* MgTi2H6(10-10) surface (P-3m1): ML-DFT-r2SCAN E_surf 1.04 J m-2
* Ag (111)/lithium metasilicate-type Li2SiO3 (100): ML-r2SCAN+rVV10 (remark: this method failed a lab check) work of separation 0.44 J m-2
* AsAlN2 (P3m1), native N interstitial: ML-DFT-HSE06 (remark: further charges may be stable) (+/0) defect level above the top of the valence band 0.55 eV
* Ir2TiSi (Cmcm): ML-DFT-r2SCAN Drude plasma energy ħΩ_p 3.18 eV
* CsKNi(CN)4 (Pbca): ML-DFT-r2SCAN r2SCAN high-frequency relative permittivity 2.43
* Fe5Cr6Ge (P4/mmm): ML-DFT-r2SCAN B0 128 GPa
* In8Sb37Se55 glass: ML-r2SCAN+rVV10 (remark: a learned potential made the glass) mass density (ρ) 5.38 g/cm^3
* LaBiO2 (P2_1/m): ML-r2SCAN+rVV10 ΔEf -2.60 eV/atom
* MnAl2(10-11) surface (P6/mmm): an ML model of the study of adsorption in HSE06 (starting from r2SCAN+rVV10's structures) E_ads of CO (HSE06) -1.12 eV
* SiC9 (Pnnm): ML-DFT-r2SCAN mean linear CTE at 300 K 4.1 ×10⁻⁶ K⁻¹
* KAu11Ga20(0001) surface (P-3m1): ML-r2SCAN+rVV10 work function 2.00 eV
* AgZn2GaSe4 (I-4), Ag-on-Ga antisite defect: ML-r2SCAN with HSE06 band edges (remark: further charges may be stable) (0/-) defect level above the top of the valence band 0.65 eV
* Ba13Ge3Bi3PO16 (Ama2): ML-r2SCAN+rVV10 hole effective mass 0.92 m₀
* HfTi2N(100) surface (C2/m): an ML model of the study of adsorption in HSE06 (starting from r2SCAN's structures) HSE06-calculated hydrogen adsorption energy ΔE_H -1.47 eV
* CaO (100)/ScNiSb (110): ML-r2SCAN+rVV10 with HSE06 band edges valence-band offset (film minus the substrate) -3.48 eV
* NH4Pb(SO4)F (P2_1/c): ML-r2SCAN+rVV10 average electron effective mass 1.15 m₀